Output of a DFT surrogate for real and hypothetical materials (not first-principles results):

[ML-r2SCAN] (10-1) Gd2NaSbO6 surface (P21/c, monoclinic): ionization potential = 5.7 eV
[ML-r2SCAN+U] (31-1) Mn3Ca2O8 surface (C2/m, monoclinic): ionization potential = 6.0 eV
[ML-r2SCAN+U+rVV10] VCo2SnBiO8 (P-1), (-111) surface: ionization potential = 6.0 eV
[ML-r2SCAN+rVV10] (10-1) ordered PbTe0.5Se0.25S0.25 surface (P2/m, monoclinic): ionization potential = 4.6 eV
[ML-r2SCAN] Ca2TiSn2Se8 (P212121), (010) surface: ionization potential = 5.9 eV
[ML-r2SCAN+rVV10] (01-1) Zn7Sr2Ge2O11 surface (P-1, triclinic): ionization potential = 5.0 eV
[ML-r2SCAN] (2-1-12) AlBiSeO6 surface (P312, trigonal): ionization potential = 6.8 eV
[ML-r2SCAN] LiInHf2N4 (Pc), (010) surface: ionization potential = 4.4 eV